ML estimates for materials that may not exist (not simulated directly)

Calculations on Zr4In5Ga2 (P2/m) with ML-r2SCAN yield a reflectance at a wavelength of 550 nm of 52.6 %. With ML-r2SCAN, we obtain for Ni₇Re₃Cu₂Zn₃Ti₂La₃ (P3) a D(E_F) of 0.613 per eV per atom.